ML-r²SCAN+rVV10 predicts that the (001) surface of HgSc2SiO6 (C2/c) has an E_vac − E_VBM of 6.97 eV. ML-r²SCAN gives a-Co76Si18Sc6 (remark: a learned potential made the glass; the modulus is about 15% above a fully relaxed glass's) a Young modulus of 158 GPa. ML-r²SCAN predicts that nickel fluorosilicate (NiSiF6) (R-3) has a ΔHf of -3.01 eV/atom. ML-r²SCAN gives the (1 1 3) surface plane of yttrium nickel germanide (Y3Ni2Ge3) (Cmcm) a vacuum work function of 3.63 eV. ML-r²SCAN gives strontium hexafluorotitanate (SrTiF6) (R-3m) an optical dielectric constant calculated with r2SCAN of 2.53. ML-r²SCAN predicts that barium silver platinum germanide (Ba2AgPt4Ge3) (P-4m2) has a plasma frequency ωp of 4.19 eV. ML-r²SCAN+rVV10 with HSE06 band edges predicts that hexagonal MoC (10-10)/cubic AgCl (100) (remark: this method failed a lab check) has an electron Schottky barrier of 1.57 eV. ML-HSE06 gives the (1 0 0) surface plane of lead hexafluorosilicate (PbSiF6) (Fm-3m) (from the bulk band edges) an E_vac − E_VBM of 9.84 eV. ML-r²SCAN with hybrid band edges predicts that the interface between a-Tb0.9Si0.1O1.55 and 1L WSe2 (remark: a learned potential made the glass; this method failed a lab check; 4f levels left out) has a ΔEc (insulator relative to the semiconductor) of 2.66 eV. ML-r²SCAN+rVV10 gives monolayer TiS3 on Pb(100) a work of separation without relaxation of 0.43 J m-2. ML-r²SCAN+rVV10 gives amorphous Si57Zr32Y11 oxide (remark: a learned potential made the glass) an energy of formation of -3.26 eV/atom. ML-r²SCAN+rVV10 gives Si21Cl15FS (C2) an effective mass of electrons of 1.12 m0. ML-r²SCAN+U, with HSE06's ε∞ predicts that CoNb3(PO4)6 (R-3m) has a total (electronic + ionic) dielectric constant of 12.4. ML-r²SCAN+rVV10 predicts that the (02-21) surface plane of barium silver silicide (Ba2AgSi) (R3m) has an E_surf of 0.46 J m-2. ML-r²SCAN gives the (11-20) surface of CdBe2Se3 (P63mc) an E_vac − E_VBM of 6.02 eV. ML-r²SCAN gives ordered Hg0.75Cd0.25Te0.25S0.75 (R3m) a predicted energy gap of 0.00 eV. ML-r²SCAN gives intermetallic V3Pt8Ga (I4/mmm) a shear elastic modulus of 100 GPa. ML-r²SCAN predicts that Ba3Ge5Si (P31m) has a shear elastic modulus of 30.7 GPa. ML-HSE06 predicts that calcium scandium oxide (Ca2Sc2O5) (R-3m) has a predicted energy gap of 5.11 eV. ML-r²SCAN+rVV10 with HSE06 band edges predicts that GeO2 (110) (rutile structure) with a Ba (110) overlayer has an electron Schottky barrier of 0.11 eV. ML-HSE06 predicts that SnNF (P21/c) has a high-frequency dielectric constant ε∞ of 3.89. ML-r²SCAN gives manganese nitride (Mn7N9) (C2/m) a predicted energy gap of 0.00 eV. ML-r²SCAN+rVV10 predicts that SrLaScZrO6 (Pc) has a ΔHf of -3.78 eV/atom. ML-r²SCAN predicts that amorphous Si41B24Al18La17 oxynitride with 22% N (remark: a learned potential made the glass) has a static dielectric constant of 8.9.